Read every value below as a machine-learned estimate of what the stated method would give, not as a calculation or measurement. Some random noise has been added.

The surrogate HSE06 prediction for the binding energy of the added interstitial of Cl at an interstitial site held at a vacancy whose nearest neighbours include three Sn in Si (remark: all defects neutral) is 2.5 eV.
The surrogate HSE06 prediction for the binding energy (positive if they attract) (between neutral defects) of a substitutional Y dopant neighboring an interstitial F atom in Ge is about 2.0 eV.
Based on surrogate HSE06, the association energy (neutral pair from neutral constituents, energy cost of separating the pair) for a pair made of H substituting for Si and Ru at an interstitial site in zinc blende SiGe (ordered alloy) is estimated at about 2.8 eV.
For the Zn-on-Si substitution at the plane of contact between ScGa and SiGe(110) (remark: an idealized interface), the segregation energy per dopant atom at the surrogate r2SCAN level of theory is -1.41 eV.
Modelling the cadmium–lithium complex (Cd_Si–Li_i) in Si with surrogate HSE06, one finds that the pair binding energy (energy released on pairing) for neutral defects is 1.7 eV.
Checked the surrogate HSE06 E<sub>b</sub> (> 0 is attractive) for neutral pair from neutral constituents for Si<sub>O</sub>–W<sub>Ga</sub> in beta-gallium(III) oxide (C2/m) and got about -1.20 eV.
For Os(0001) bonded to CaF2(111) (fluorite type) with H at a coverage of 0.15 ML in between (remark: not checked against measurements), we find the surrogate r2SCAN relaxed work of separation (cost per unit area of detaching the film, with the impurity on the more favourable face) to be 0.5 J m⁻².
The value we adopt for the surrogate r2SCAN bulk-to-interface segregation energy of substitutional Mg on the Ge site sitting between the TiB2 (AlB2 type) film and the Ge(001) surface (remark: an idealized interface) is about -1.9 eV.
The entry for one Te atom in place of a host Si atom at the interface of amorphous Y0.8Al0.2O1.5 on Si(001) (remark: an idealized interface; a learned potential made the glass) records the surrogate r2SCAN interface segregation energy (referenced to the dopant inside the semiconductor, negative if the best interface site attracts it) as -0.6 eV.
Within the surrogate r2SCAN approximation, the relaxed work of adhesion for the Ru(0001)/TaN(11-20) (ε-TaN structure) junction incorporating Zr at a coverage of 0.59 ML (remark: not checked against measurements) takes the value about 3.2 J m⁻².
For Co on Ti's site next to interstitial vanadium in tetragonal SrTiO3 (I4/mcm), surrogate HSE06 gives the binding energy (positive if they attract) (between neutral defects) as about 5.1 eV.
With the surrogate r2SCAN functional, the relaxed separation energy per unit area for a layer of Bi(0001) on a substrate of V-ended VB2(0001) (aluminium diboride type) with 1.4e15 B atoms per square centimetre sandwiched between them (remark: not checked against measurements) works out to 0.9 J m⁻².
For Sb on N's site next to interstitial N in h-BN (P63/mmc), the surrogate HSE06 Eb (isolated defects minus complex) for neutral pair from neutral constituents is 4.5 eV.
The interfacial dopant segregation energy that surrogate r2SCAN assigns to the Fe interstitial located at the Si(001)/BaSi6 (relaxed from COD 8103027) boundary (remark: an idealized interface) is -0.5 eV.
Estimated complex binding energy (sum of the two neutral formation energies minus that of the neutral pair) for the 1NN complex of the As-on-Se substitution with La occupying one Mo site in MoSe2 monolayer (surrogate HSE06): 0.8 eV.
Next is the Au(111)/SrO-ended SrTiO3(001) (cubic perovskite type) interface after the addition of 12.1 Al atoms per square nanometre (remark: not checked against measurements), where surrogate r2SCAN puts the interfacial work of separation (both surfaces relaxed, impurity retained by the one that binds it more strongly) at 1.27 J m⁻².
[surrogate HSE06] The complex binding energy for neutral pair from neutral constituents (isolated defects minus complex) for Hf on Si's site next to Sn on Si's site in diamond cubic Si (Fd-3m) is 0.4 eV.
With exchange and correlation described by surrogate r²SCAN+rVV10, the relaxed work of separation (impurity left on the energetically preferred surface) for Ru(0001) deposited over Cl at 6.3 atoms per nm² on O-ended PdCoO2(0001) (delafossite type) (remark: this method has passed no lab check, and failed one on pairs that react) is about 0.5 J m⁻².
